Surrogate-model predictions

Q: What does surrogate r2SCAN+rVV10 give for P63/mmc AlTi4N3(0001) on I4/mmm BaO2(110) (remark: this method failed a lab check: work of separation)?
A: The work of separation is 4.84 J/m².